CoNiKSe4 (Imma, orthorhombic) was studied in ML-r²SCAN, where its states at Fermi level equals 0.234 per eV per atom.

Within ML-r²SCAN, barite-type BaSeO4 is found to have a strongest infrared line of 861 cm-1.

Hf6Ge (P21/c, monoclinic) was studied in ML-r²SCAN, where its resistivity times mean free path equals 30.9 ×10⁻¹⁶ Ω m².

Ba12CaZn2In6Ni8 (P-6m2) was studied in ML-r²SCAN, where its elastic constant (C13) equals 19 GPa.